# Surrogate-model predictions for real and hypothetical materials (not first-principles results)

When the (21-30) facet of AlV3Cr2Si2 (P-6) is calculated with ML-r²SCAN, the surface energy is 2.2 J m⁻².

We ran ML-r²SCAN on the (112) facet of Ba2Pt3NbO12 (C2) and found that its surface energy is 0.9 J m⁻².